SrF2(111)/SnO2(101) interface
functional: ML-r²SCAN+rVV10
remark: this method failed a lab check
work of separation: 1.17 J/m²

CaNb2O4(100)/BiOBr(001) interface
functional: ML-r²SCAN+rVV10
remark: this method failed a lab check
work of separation: 0.56 J/m²

NbB2(11-20)/ZrRu(110) interface, fit 2
functional: ML-r²SCAN+rVV10
remark: this method failed a lab check
work of separation: 4.29 J/m²

NaBr(100)/BiInO3(100) interface
functional: ML-r²SCAN+rVV10
remark: this method failed a lab check
work of separation: 0.49 J/m²